Estimated by a model fitted to DFT

wurtzite AlN, nearest-neighbor Mg_Al–Sn_Al pair by ML-estimated HSE06 => E_b (positive means attraction) for (Mg_Al–Sn_Al)^2- from Mg_Al^1- + Sn_Al^1- -0.32 eV
diamond cubic Si (space group Fd-3m), Pd on Si's site next to Ti on Si's site by ML-estimated HSE06 (remark: shallow levels aren't counted) => (0/1−) defect level above the top of the valence band 0.92 eV
monoclinic hafnium zirconium oxide HfZrO4 (space group Pc), nearest-neighbor Ag_Zr–As_O pair, atomically ordered alloy by estimated HSE06 (remark: shallow levels aren't counted) => (0/2−) defect level above the top of the valence band 2.89 eV
InGaZnO4 (space group P2/m), Fe on Ga's site next to Hf on In's site, an ordered alloy by surrogate HSE06 => E_b (positive means attraction) for neutral pair from neutral constituents 0.69 eV